Predictions of a model fitted to DFT for known or invented materials (not first-principles results)

When tetragonal Co$_{2}$B(110) on α-Zn$_{2}$SiO$_{4}$(11$\bar{2}$0) is calculated with ML-r2SCAN+rVV10 with HSE06 band edges (remark: this method failed a lab check), the φ$_{Bn}$ is 1.7 eV.